These calculated values have been blurred a little, so none is exact.

We consider the W_Mo-v_Mo complex in 2H-molybdenum(IV) sulfide (P63/mmc), for which the approximate HSE06 E_bind (energy cost of separating the pair) for neutral pair from neutral constituents is -0.34 eV.
For a vacancy of Si next to interstitial Li in α-quartz SiO2 (P3221) (remark: the host may rearrange around v_Si–Li_i(0)), the E_bind (energy cost of separating the pair) for neutral pair from neutral constituents at the approximate HSE06 level of theory is 5.2 eV.
Approximate HSE06 predicts the E_bind (energy cost of separating the pair) for neutral pair from neutral constituents for the Si_Sc-v_O complex in cubic scandium(III) oxide (Ia-3) to be 0.91 eV.
According to approximate HSE06, the E_bind (energy cost of separating the pair) for neutral pair from neutral constituents for the Mg_Ga-S_As complex in GaAs (gallium monoarsenide) equals about 1.85 eV.
The value we adopt for the approximate HSE06 E_bind (energy cost of separating the pair) for neutral pair from neutral constituents of the C_Si-v_Si complex in quartz (silicon(IV) oxide) (P3221) (remark: C_Si–v_Si(0) may not be converged; C_Si–v_Si can rearrange into a lower defect) is about 0.3 eV.
Modelling the S_Si-Se_Si complex in Si (elemental silicon) with approximate HSE06, one finds that the E_bind (energy cost of separating the pair) for neutral pair from neutral constituents is 2.4 eV.
For the Y_Al-H_i complex in α-aluminium oxide (R-3c), the E_bind (energy cost of separating the pair) for neutral pair from neutral constituents at the approximate HSE06 level of theory is -0.07 eV.
Going by approximate HSE06, the E_bind (energy cost of separating the pair) for neutral pair from neutral constituents for F on O's site next to Ti on Hf's site in monoclinic HfO2 (P21/c) should be about 2.40 eV.
